Estimated by a model fitted to DFT

With ML-estimated HSE06, we obtain for migration of interstitial Be in Sc2O3 in Ia-3 (bixbyite, charge +2) a migration energy of 1.9 eV.